## Tb2O(SeO3)2 in P42/ncm, #138, at 300 K
ML-r2SCAN results
four phonon percent of heat carrying phonons scattering: 6.1

## Si3Ga4 in P63/m, #176, at 300 K
ML-r2SCAN results
median free path (heat carriers): 90 nm